Estimates, from a fitted model

Table. ML-estimated direct gap [electron volts].
SnS$_{0.53}$Se$_{0.47}$ [Pnma] 1.1
PrCoSnO5 2.7
Cs2WMo2S10 1.9
Cs$_{2}$BPtN$_{3}$ 2.3
Hg$_{0.95}$Pb$_{0.05}$S 1.5
TiTlCl$_{4}$ 2.4
YbBr$_{12}$ 1.9
RbGaSn$_{2}$S$_{6}$ 3.3
HoO$_{2}$ 5.8
ZnV0.5Ta1.5O6 3.7
NaSrTmSe3 [Cmcm] 3.3
Cu$_{2}$H$_{12}$C$_{5}$Br$_{3}$F 3.1
O$_{2}$TeSeCrCl$_{2}$ 2.3
Ga$_{2}$SnS$_{4}$ 2.8
Rb$_{5}$NF$_{2}$ 1.6
Cu$_{5}$Ge$_{4}$H$_{2}$O$_{14}$ 3.1
K$_{6}$YbPt$_{3}$Cl$_{21}$ 2.8
Si$_{0.95}$B$_{0.05}$S 2.0
GeS0.4Se0.6 1.3
SrDyAgO$_{3}$ 3.8
LiSiAs$_{6}$ 1.3
GaH$_{6}$C$_{2}$TeCl$_{3}$ 4.0
TeH5MoCN 2.1
Be3P2 2.3